Q: What does ML-r²SCAN give for Br1 H2 La2 Li1 O6 Zn1 in P2/c, no. 13?
A: The average phonon frequency ⟨ω⟩ is 520 cm^-1.

Task: estimate the ML-r²SCAN+U result for bismuth scandium oxide (Bi₂Sc₄O₉) in Pbam, no. 55.
Answer: average phonon frequency ⟨ω⟩ 337 cm^-1

Task: estimate the ML-r²SCAN result for Ag1 Ir1 O6 S1 in P3̄1c, no. 163.
Answer: average phonon frequency ⟨ω⟩ 412 cm^-1

Q: What does ML-r²SCAN+rVV10 give for potassium magnesium titanium bromide (K₂Mg₂TiBr₉) in P1̄, no. 2?
A: The average phonon frequency ⟨ω⟩ is 125 cm^-1.

Q: What does ML-r²SCAN give for Hf1 Ho2 O4 Te1 in C2/m, no. 12?
A: The average phonon frequency ⟨ω⟩ is 279 cm^-1.

Q: What does ML-r²SCAN+rVV10 give for H2 I1 O2 Tm1 in Pnma, no. 62?
A: The average phonon frequency ⟨ω⟩ is 713 cm^-1.

Task: estimate the ML-r²SCAN result for N11 Po1 Sc3 W3 Zr2 in R3c, no. 161.
Answer: average phonon frequency ⟨ω⟩ 385 cm^-1

Q: What does ML-r²SCAN+U give for magnesium fluoride (Mg₂F₇) in C2/c, no. 15?
A: The average phonon frequency ⟨ω⟩ is 290 cm^-1.